Surrogate-model predictions

Task: estimate the ML-estimated r2SCAN+rVV10 result for Cmcm CaTi2O4 (001)/F-43m AgI (110) (remark: this method failed a lab check: work of separation).
Answer: work of separation 0.83 J/m²

Task: estimate the ML-estimated r2SCAN+rVV10 result for R-3m Cs2O (10-14)/I4mm Pb2ZrTiO6 (110) [perovskite (100)].
Answer: work of separation 1.96 J/m²

Q: What does ML-estimated r2SCAN+rVV10 give for P63mc ZnS (10-10)/Fm-3m Xe (111)?
A: The work of separation is 0.18 J/m².

Q: What does ML-estimated r2SCAN+rVV10 give for Fm-3m TaC(100) on R-3m RbLaS2(10-14) (remark: this method failed a lab check: work of separation)?
A: The work of separation is 0.73 J/m².

Task: estimate the ML-estimated r2SCAN+rVV10 result for Fm-3m Ni (110)/C2/c Y2GeO5 (110) (remark: this method failed a lab check: work of separation).
Answer: work of separation 1.94 J/m²

Task: estimate the ML-estimated r2SCAN+rVV10 result for Pmmn RuB2 (100)/P63/mmc BaAgSb (11-20) (remark: this method failed a lab check: work of separation).
Answer: work of separation 1.68 J/m²

Q: What does ML-estimated r2SCAN+rVV10 give for C2/m NbAs2(20-1) on Fm-3m Ag(110)?
A: The work of separation is 1.77 J/m².

Q: What does ML-estimated r2SCAN+rVV10 give for Ga (010) on RuO2 (101) (rutile structure) (remark: this method has passed no lab check, and failed one on pairs that react)?
A: The work of separation is 2.44 J/m².

Q: What does ML-estimated r2SCAN+rVV10 give for I4/mcm Ta2B (001)/P4/mmm FePt (001)?
A: The work of separation is 5.34 J/m².

Task: estimate the ML-estimated r2SCAN+rVV10 result for Pm-3m TaIr3(111) on Pm-3m ScPt3(111).
Answer: work of separation 5.46 J/m²

Task: estimate the ML-estimated r2SCAN+rVV10 result for P63/mmc Os (0001)/I-43d Y2C3 (110).
Answer: work of separation 2.91 J/m²

Task: estimate the ML-estimated r2SCAN+rVV10 result for P-3m1 Ag2BaS2 (10-11)/Ima2 Sr2In2O5 (100).
Answer: work of separation 0.93 J/m²

Q: What does ML-estimated r2SCAN+rVV10 give for P63/mmc BaAgSb (11-20)/R-3m RbHoSe2 (10-14)?
A: The work of separation is 0.64 J/m².

Q: What does ML-estimated r2SCAN+rVV10 give for C2/m Ni3Sn4 (001)/Fm-3m TbTe (100)?
A: The work of separation is 1.24 J/m².

Q: What does ML-estimated r2SCAN+rVV10 give for Pbcm CaNb2O4 (100)/Pnma SrSnO3 (010)?
A: The work of separation is 2.14 J/m².

Q: What does ML-estimated r2SCAN+rVV10 give for Fd-3m YIr2(100) on Pm-3m Pd3Sn(100)?
A: The work of separation is 3.44 J/m².

Task: estimate the ML-estimated r2SCAN+rVV10 result for P4/mmm TiAl(001) on I-42m Cu2CdGeSe4(001) (remark: this method failed a lab check: work of separation).
Answer: work of separation 3.45 J/m²

Q: What does ML-estimated r2SCAN+rVV10 give for Pm-3m LaMg(110) on P63/mmc Hf(10-11)?
A: The work of separation is 2.4 J/m².

Task: estimate the ML-estimated r2SCAN+rVV10 result for Fm-3m InTe (100)/P4/nmm PbBrF (001) (remark: this method failed a lab check: work of separation).
Answer: work of separation 0.39 J/m²

Q: What does ML-estimated r2SCAN+rVV10 give for R-3m CdCl2 (0001)/R-3m NaTmS2 (0001)?
A: The work of separation is 0.3 J/m².

Q: What does ML-estimated r2SCAN+rVV10 give for Fddd Ag2SO4 (011)/F-43m YPtSb (110)?
A: The work of separation is 1.64 J/m².

Task: estimate the ML-estimated r2SCAN+rVV10 result for P63/mmc Mo2GaC (10-10)/Fm-3m ZrB12 (110).
Answer: work of separation 2.49 J/m²

Q: What does ML-estimated r2SCAN+rVV10 give for Pm-3m HoHg (110)/P42/nmc HfO2 (001) (remark: this method failed a lab check: work of separation)?
A: The work of separation is 1.87 J/m².

Q: What does ML-estimated r2SCAN+rVV10 give for Fm-3m YSe (100)/I4/mmm Bi2O2Se (103) (remark: this method failed a lab check: work of separation)?
A: The work of separation is 1.61 J/m².